Estimated by a model fitted to DFT

formula & method & remark & work of separation [J/m²] \\
\hline
cubic AgBr(100) with a trigonal Co₂AlSi₂(0001) overlayer & ML-r²SCAN+rVV10 & this method failed a lab check: work of separation & 1.14 \\